{"compound": "Y₃RuO₇", "space_group": "Amm2, #38", "method": "ML-r2SCAN", "hole mass [m_e]": 6.3}
{"compound": "H₂₈C₂₆SN₂O₁₁", "space_group": "P2/m, #10", "method": "ML-r2SCAN+rVV10", "hole mass [m_e]": 10.4}
{"compound": "PrS₄IN₂O", "space_group": "P23, #195", "method": "ML-r2SCAN+rVV10", "hole mass [m_e]": 6.4}
{"compound": "Tl4TiO3S", "space_group": "P21/m", "method": "ML-r2SCAN+rVV10", "hole mass [m_e]": 1.17}
{"compound": "SrZrInAs₃O₁₂", "space_group": "P1̄, #2", "method": "ML-r2SCAN+rVV10, averaged at 300 K", "mean hole mass [mₑ]": 6.9}
{"compound": "K₅BiO₄", "space_group": "Pmmn, #59", "method": "ML-r2SCAN", "hole mass [m_e]": 12.7}
{"compound": "Na₆Cd₃Te₃Se₂S", "space_group": "P1̄, #2", "method": "ML-r2SCAN+rVV10", "hole mass [m_e]": 1.01}
{"compound": "Tl₆I₅Cl", "space_group": "C2/m, #12", "method": "ML-r2SCAN+rVV10", "hole mass [m_e]": 0.41}
{"compound": "Tl2NiGeO5", "space_group": "P-1", "method": "ML-r2SCAN+U", "hole mass [m_e]": 2.08}
{"compound": "Li₈Sb₂Te", "space_group": "Immm, #71", "method": "ML-r2SCAN", "hole mass [m_e]": 0.47}
{"compound": "C7H5BrCl2O2", "space_group": "P-1", "method": "ML-r2SCAN+rVV10", "hole mass [m_e]": 6.4}
{"compound": "K3InF6", "space_group": "Pn-3", "method": "ML-r2SCAN", "hole mass [m_e]": 24.3}
{"compound": "Tl₂TiO₃", "space_group": "C2/m, #12", "method": "ML-r2SCAN+rVV10", "hole mass [m_e]": 0.99}
{"compound": "CoBPO₄(OH)₂", "space_group": "P3₁21, #152", "method": "ML-r2SCAN", "hole mass [m_e]": 17.3}
{"compound": "VCl2F4", "space_group": "P2/m", "method": "ML-r2SCAN+U+rVV10", "hole mass [m_e]": 2.39}
{"compound": "IrPSe", "space_group": "P2₁/c, #14", "method": "ML-r2SCAN+rVV10", "hole mass [m_e]": 0.43}
{"compound": "CsY(SeO₄)₂", "space_group": "C2/m, #12", "method": "ML-r2SCAN", "hole mass [m_e]": 6.6}
{"compound": "SrBiAlO₄", "space_group": "P3̄m1, #164", "method": "ML-r2SCAN", "hole mass [m_e]": 3.4}
{"compound": "Cs3PaTe8", "space_group": "I-42m", "method": "ML-r2SCAN+rVV10", "hole mass [m_e]": 1.02}
{"compound": "Ca₃CeSe₇", "space_group": "Imm2, #44", "method": "ML-r2SCAN+rVV10", "hole mass [m_e]": 1.46}
{"compound": "LiY2CuO6", "space_group": "Cm", "method": "ML-r2SCAN", "hole mass [m_e]": 3.2}
{"compound": "SrAl₂ThO₆", "space_group": "Fm3̄m, #225", "method": "ML-r2SCAN", "hole mass [m_e]": 1.47}
{"compound": "SbC₁₂Fe₂H₁₀Br₂", "space_group": "P1̄, #2", "method": "ML-r2SCAN+rVV10", "hole mass [m_e]": 9.5}
{"compound": "NaLi7CaCd7O12", "space_group": "P1", "method": "ML-r2SCAN", "hole mass [m_e]": 2.25}